Surrogate-model predictions

cubic LiZnN (110)/rhombohedral RbLaS2 (10-14) | surrogate r²SCAN+rVV10 | work of separation per unit area 0.61 J/m2
tetragonal Mo3B2 (100)/tetragonal CuInTe2 (001) | surrogate r²SCAN+rVV10 (remark: this method failed a lab check: work of separation) | work of separation per unit area 2.67 J/m2
Mo(110) on Ta2Si(112) (CuAl2 structure) | surrogate r²SCAN+rVV10 (remark: this method has passed no lab check, and failed one on pairs that react) | interface separation energy 4.6 J/m2
Pm-3m TiRu(111) on P4/nmm BaHCl(001) | surrogate r²SCAN+rVV10 (remark: this method failed a lab check: work of separation) | work of separation per unit area 0.85 J/m2
Ag(001) on N-ended Ta2N(11−21) (ε-Fe2N structure) | surrogate r²SCAN+rVV10 (remark: this method has passed no lab check, and failed one on pairs that react) | interface separation energy 1.5 J/m2
hexagonal TaB2 (10-12)/tetragonal ZrAl3 (001) | surrogate r²SCAN+rVV10 | work of separation per unit area 3.33 J/m2
orthorhombic Y3Ge5 (011)/cubic LiF (100) | surrogate r²SCAN+rVV10 (remark: this method failed a lab check: work of separation) | work of separation per unit area 0.59 J/m2
I-42d MgGeAs2(001) on I4/mmm Ca4As2O(101) | surrogate r²SCAN+rVV10 | work of separation per unit area 1.1 J/m2
cubic GeTe (100)/orthorhombic YF3 (010) | surrogate r²SCAN+rVV10 | work of separation per unit area 0.3 J/m2
cubic Ti3AlC (110)/monoclinic As2Se3 (010) | surrogate r²SCAN+rVV10 (remark: this method failed a lab check: work of separation) | work of separation per unit area 3.39 J/m2
Ta-ended ε-Fe2N-structured Ta2N (10−11) covered by CuPd (110) | surrogate r²SCAN+rVV10 (remark: this method has passed no lab check, and failed one on pairs that react) | interface separation energy 4.47 J/m2
scheelite-structured BaWO4 (101) covered by Zn (0001) | surrogate r²SCAN+rVV10 (remark: this method failed a lab check: a work of adhesion's change between two substrates) | interface separation energy 0.36 J/m2
tetragonal Gd2BiO2 (001)/cubic Ir (110) | surrogate r²SCAN+rVV10 | work of separation per unit area 3.89 J/m2
Re(0001) on B-ended TaB2(0001) (aluminium diboride structure) | surrogate r²SCAN+rVV10 (remark: this method has passed no lab check, and failed one on pairs that react) | interface separation energy 4.67 J/m2
cubic SrMnO3 (100)/hexagonal ZnS (10-10) | surrogate r²SCAN+rVV10 | work of separation per unit area 1.13 J/m2
cubic LaMg3 (110)/cubic MgSc2S4 (110) | surrogate r²SCAN+rVV10 (remark: this method failed a lab check: work of separation) | work of separation per unit area 1.28 J/m2
orthorhombic IrGe (011)/rhombohedral Ti5Al2C3 (0001) | surrogate r²SCAN+rVV10 | work of separation per unit area 4.35 J/m2
Pmmn Ag3Sn(100) on I4/m Ba2CaWO6(101) | surrogate r²SCAN+rVV10 (remark: this method failed a lab check: work of separation) | work of separation per unit area 0.85 J/m2
Fm-3m LiBr(100) on I41/amd NbBO4(110) | surrogate r²SCAN+rVV10 | work of separation per unit area 0.45 J/m2
Fm-3m ScS(100) on Pnma Sr2Si(001) | surrogate r²SCAN+rVV10 (remark: this method failed a lab check: work of separation) | work of separation per unit area 0.63 J/m2
hexagonal ScB2 (10-11)/hexagonal InN (10-10) | surrogate r²SCAN+rVV10 (remark: this method failed a lab check: work of separation) | work of separation per unit area 2.43 J/m2
tetragonal NbRu (101)/cubic NaH (100) | surrogate r²SCAN+rVV10 (remark: this method failed a lab check: work of separation) | work of separation per unit area 1.21 J/m2
tetragonal Ba2HfS4 (110)/orthorhombic SrH2 (011) | surrogate r²SCAN+rVV10 | work of separation per unit area 0.97 J/m2
P4/mmm MnPt(110) on I4/mmm Th2N2Te(103) | surrogate r²SCAN+rVV10 (remark: this method failed a lab check: work of separation) | work of separation per unit area 1.77 J/m2